Estimated by a model fitted to DFT

Pm-3m ThTe(110) on P63/mmc AgCoO2(0001) | estimated r2SCAN+rVV10 (remark: this method failed a lab check: work of separation) | work of separation: 1.69 J m⁻²
LaCu2(10-10)/Cu3Sn(001) interface | estimated r2SCAN+rVV10 | work of separation: 2.33 J m⁻²
Fm-3m Co2MnAl(110) on Ia-3 La2O3(110) | estimated r2SCAN+rVV10 (remark: this method failed a lab check: work of separation) | work of separation: 1.68 J m⁻²
Hf(10-11)/PbBrF(001) interface | estimated r2SCAN+rVV10 (remark: this method failed a lab check: work of separation) | work of separation: 1.55 J m⁻²
ThIr5(10-10)/Na(110) interface | estimated r2SCAN+rVV10 | work of separation: 2.09 J m⁻²
Cmcm Ta3N5(001) on F-43m InAs(110) | estimated r2SCAN+rVV10 | work of separation: 0.68 J m⁻²
Ni2Ge(100)/Zr2Se(100) interface | estimated r2SCAN+rVV10 | work of separation: 2.1 J m⁻²
Pbcn FeAl3Si2(001) on Fm-3m HoS(100) | estimated r2SCAN+rVV10 | work of separation: 1.63 J m⁻²
C2221 Y3TaO7(110) on R-3m BaTiF6(11-20) | estimated r2SCAN+rVV10 | work of separation: 0.72 J m⁻²
Pd4S(100)/Bi2O3(010) interface | estimated r2SCAN+rVV10 (remark: this method failed a lab check: work of separation) | work of separation: 1.1 J m⁻²
Nb6C5(021)/Lu2Si2O7(110) interface | estimated r2SCAN+rVV10 (remark: this method failed a lab check: work of separation) | work of separation: 1.42 J m⁻²
NdHg(111)/Na2S(111) interface | estimated r2SCAN+rVV10 (remark: this method failed a lab check: work of separation) | work of separation: 0.7 J m⁻²
FeNi(001)/MgTi2O5(110) interface | estimated r2SCAN+rVV10 (remark: this method failed a lab check: work of separation) | work of separation: 1.49 J m⁻²
Sc(0001) on Sc-ended ScB2(0001) (aluminium diboride structure) | estimated r2SCAN+rVV10 (remark: this method has passed no lab check, and failed one on pairs that react) | work of separation: 2.77 J m⁻²
Ti(0001)/Mo3Si(100) interface | estimated r2SCAN+rVV10 | work of separation: 5.15 J m⁻²
ZrRu(100)/Li(110) interface | estimated r2SCAN+rVV10 | work of separation: 2.63 J m⁻²
DyCl3(010)/AgAlTe2(101) interface | estimated r2SCAN+rVV10 | work of separation: 0.18 J m⁻²
Cmcm YGe(111) on P63mc AlN(11-20) | estimated r2SCAN+rVV10 (remark: this method failed a lab check: work of separation) | work of separation: 1.49 J m⁻²
Cs2ZrCl6(100)/AgAlTe2(110) interface | estimated r2SCAN+rVV10 | work of separation: 0.17 J m⁻²
Fm-3m Co2MnAl(100) on Pm-3m TaIr3(100) | estimated r2SCAN+rVV10 | work of separation: 6.39 J m⁻²
ScB12(111)/TcP3(100) interface | estimated r2SCAN+rVV10 (remark: this method failed a lab check: work of separation) | work of separation: 2.94 J m⁻²
R3m NiS(10-11) on Pm-3m YPd3(100) | estimated r2SCAN+rVV10 | work of separation: 2.68 J m⁻²
Pbcn W2C(101) on P63/mmc Tb(0001) | estimated r2SCAN+rVV10 | work of separation: 4.38 J m⁻²
Pm-3m ScF3(100) on Cmc21 SrBi2Ta2O9(100) | estimated r2SCAN+rVV10 | work of separation: 1.46 J m⁻²